Output of a DFT surrogate for materials that may not exist

We ran ML-r2SCAN+rVV10 on a film of LiGa(111) [Fd3̄m] on LaOCl(001) [P4/nmm] and found that its shortest distance across is 2.4 Å.
When monoclinic SbBiO₃ (P2₁/c) is calculated with ML-r2SCAN, the r2SCAN gap without the coupling is 2.8 eV.
When monoclinic CaSc₂SiO₆ (C2) is calculated with ML-r2SCAN, the largest thickness coupling k2 is 0.3 %.
When tetragonal Co₄Be₂GeSi (P4/mmm) is calculated with ML-r2SCAN, the lowest plasma frequency is 4.4 eV.
When rhombohedral Ru₆AuSn (R3̄m) is calculated with ML-r2SCAN, the elastic constant (C12) is 182 GPa.
When SeO (Pca21) is calculated with ML-r2SCAN+rVV10 and r2SCAN, the largest harvesting figure is 2.0 GPa.
We ran ML-r2SCAN on tetragonal Zr₇Zn₈Co₃Ru₇ (I4̄m2) and found that its interband ε2 (0.5 eV) is 67.
When tetragonal MoPt₂Ni (P4/mmm) is calculated with ML-r2SCAN, the bulk over shear modulus is 2.2.
We ran ML-r2SCAN on cubic Ti₄Re₃Ni (Im3̄m) and found that its sunlight absorbed by an opaque piece is 39 %.
When rhombohedral Sc₅BiSb₄ (R3̄m) is calculated with ML-r2SCAN+rVV10, the longitudinal sound speed is 4.6 km/s.
When trigonal Ca₅In₁₅Ga₁₂ (P3) is calculated with ML-r2SCAN, the bulk over shear modulus is 2.9.
When monoclinic Cr₃Ga₄Fe₃N₂ (Pm) is calculated with ML-r2SCAN, the vibrational free energy (200 K) is 30 meV/atom.
We ran ML-r2SCAN+rVV10 on monoclinic C₇H₇CoNO₆ (C2/c) and found that its hydrostatic bulk modulus is 29 GPa.
When tetragonal Mg₂CoAl₈ (P4/mmm) is calculated with ML-r2SCAN, the reflectance (633 nm) is 72 %.
We ran ML-r2SCAN on orthorhombic Cr₈Bi₅ (Amm2) and found that its mean sound speed is 1.9 km/s.
When monoclinic La₄Al₁₃ (C2/m) is calculated with ML-r2SCAN, the cohesive energy is 4.1 eV/atom.